Estimated by a model fitted to DFT

With ML-r2SCAN+rVV10, we obtain for Im-3m Fe(110) on I41/a SrMoO4(001) (remark: this method failed a lab check: work of separation) an interfacial work of separation of 1.3 J m⁻².
Calculations on Pm-3m TlCl(100) on P42/mnm MnF2(110) with ML-r2SCAN+rVV10 yield an interfacial work of separation of 0.2 J m⁻².
With ML-r2SCAN+rVV10, we obtain for Pbcn W2C(010) on Fm-3m YB12(111) an interfacial work of separation of 5.5 J m⁻².
With ML-r2SCAN+rVV10, we obtain for CoSi₂ (110) (Fm3̄m) deposited on Ta₆S (101̄) (C2/c) an interfacial work of separation of 4.1 J m⁻².
Calculations on Ia-3 Sc2O3(110) on F-43m NdPdBi(110) with ML-r2SCAN+rVV10 yield an interfacial work of separation of 1.4 J m⁻².
With ML-r2SCAN+rVV10, we obtain for I4/mmm TiAl3(001) on Fd-3m YPt2(111) an interfacial work of separation of 4 J m⁻².
With ML-r2SCAN+rVV10, we obtain for Cu (111) (Fm3̄m) deposited on NbRu (101) (P4/mmm) an interfacial work of separation of 3.8 J m⁻².
With ML-r2SCAN+rVV10, we obtain for LaSb (100) (Fm3̄m) deposited on AlInAs₂ (100) (P4̄m2) [zincblende (110)] (remark: this method failed a lab check: work of separation) an interfacial work of separation of 0.7 J m⁻².
Calculations on CdP₂ (100) (Pna2₁) deposited on LaCrO₃ (100) (Pnma) with ML-r2SCAN+rVV10 yield an interfacial work of separation of 1.1 J m⁻².
With ML-r2SCAN+rVV10, we obtain for HfH₂ (112) (I4/mmm) deposited on CdS (110) (F4̄3m) (remark: this method failed a lab check: work of separation) an interfacial work of separation of 1.4 J m⁻².
Calculations on YB₆ (110) (Pm3̄m) deposited on RbSmO₂ (101̄1) (R3̄m) with ML-r2SCAN+rVV10 (remark: this method failed a lab check: work of separation) yield an interfacial work of separation of 1.5 J m⁻².
With ML-r2SCAN+rVV10, we obtain for MoO₃ (100) (Pnma) deposited on RbErS₂ (101̄4) (R3̄m) an interfacial work of separation of 0.5 J m⁻².
With ML-r2SCAN+rVV10, we obtain for Im-3m Cs(110) on I4/mcm Hf2Si(101) an interfacial work of separation of 0.7 J m⁻².
With ML-r2SCAN+rVV10, we obtain for Al (111) (Fm3̄m) deposited on ZnPdF₆ (0001) (R3̄) (remark: this method failed a lab check: work of separation) an interfacial work of separation of 5.1 J m⁻².
With ML-r2SCAN+rVV10, we obtain for PrSF (001) (P4/nmm) deposited on Bi₂TeO₅ (100) (Aem2) an interfacial work of separation of 0.6 J m⁻².
Calculations on the TiN (001)/Li₃PO₄ (110) interface with ML-r2SCAN+rVV10 (remark: this method failed a lab check: a work of adhesion's change between two substrates) yield an interfacial work of separation of 0.8 J m⁻².
Calculations on TaS₂ (0001) (P6₃/mmc) deposited on GaAs (110) (F4̄3m) with ML-r2SCAN+rVV10 (remark: this method failed a lab check: work of separation) yield an interfacial work of separation of 0.3 J m⁻².
With ML-r2SCAN+rVV10, we obtain for LaZn (100) (Pm3̄m) deposited on ZnAl₂O₄ (100) (Fd3̄m) (remark: this method failed a lab check: work of separation) an interfacial work of separation of 3.2 J m⁻².
Calculations on I4/mmm HfH2(112) on R-3c Fe2O3(10-11) with ML-r2SCAN+rVV10 (remark: this method failed a lab check: work of separation) yield an interfacial work of separation of 2.8 J m⁻².
Calculations on Ti (101̄1) (P6₃/mmc) deposited on NbIr (100) (P4/mmm) with ML-r2SCAN+rVV10 yield an interfacial work of separation of 5.9 J m⁻².
With ML-r2SCAN+rVV10, we obtain for Ni₃Se₂ (011̄2) (R32) deposited on Mg₃P₂ (110) (Ia3̄) (remark: this method failed a lab check: work of separation) an interfacial work of separation of 1.3 J m⁻².
With ML-r2SCAN+rVV10, we obtain for Nb₆C₅ (111̄) (C2/m) deposited on Au (100) (Fm3̄m) an interfacial work of separation of 3.1 J m⁻².
With ML-r2SCAN+rVV10, we obtain for Ta₂AlC (0001) (P6₃/mmc) deposited on ZnRh₂O₄ (111) (Fd3̄m) (remark: this method failed a lab check: work of separation) an interfacial work of separation of 3.9 J m⁻².
Calculations on TiRu (111) (Pm3̄m) deposited on Cu₃Al (001) (Pmmn) with ML-r2SCAN+rVV10 yield an interfacial work of separation of 3.8 J m⁻².
With ML-r2SCAN+rVV10, we obtain for Ti (0001) (P6₃/mmc) deposited on InN (0001)A (P6₃mc) (remark: this method failed a lab check: work of separation) an interfacial work of separation of 4.2 J m⁻².
With ML-r2SCAN+rVV10, we obtain for the Cu (111)/S-terminated Ti₂SC (0001) interface (remark: this method has passed no lab check, and failed one on pairs that react) an interfacial work of separation of 1.8 J m⁻².
Calculations on Ag₂O₃ (010) (Fdd2) deposited on TiO₂ (112) (I4₁/amd) with ML-r2SCAN+rVV10 yield an interfacial work of separation of 1.4 J m⁻².
Calculations on Ti₈C₅ (011̄2) (R3̄m) deposited on LaMg₂ (100) (Fd3̄m) with ML-r2SCAN+rVV10 yield an interfacial work of separation of 2.2 J m⁻².
Calculations on the Cu₃Au (111)/LiAlO₂ (100) interface with ML-r2SCAN+rVV10 (remark: this method failed a lab check: a work of adhesion's change between two substrates) yield an interfacial work of separation of 0.6 J m⁻².
With ML-r2SCAN+rVV10, we obtain for Hf₃AlN (001) (Cmcm) deposited on Fe₃Al₂Si₄ (001) (Cmcm) an interfacial work of separation of 3.6 J m⁻².
With ML-r2SCAN+rVV10, we obtain for La (111) (Fm3̄m) deposited on Bi₂Se₃ (0001) (R3̄m) (remark: this method failed a lab check: work of separation) an interfacial work of separation of 2.1 J m⁻².
With ML-r2SCAN+rVV10, we obtain for Fm-3m Co2MnSi(111) on I41/a SrMoO4(112) (remark: this method failed a lab check: work of separation) an interfacial work of separation of 1.4 J m⁻².